Properties predicted by machine learning for known or invented materials:

At the ML-r²SCAN+rVV10 level, Na2GeBr4 in Cmmm, #65 shows a Young's modulus of 27.2 GPa. At the ML-DFT (r2SCAN) level, Gd3CrSn2RuPt in C222, #21 shows a Young's modulus of 119 GPa.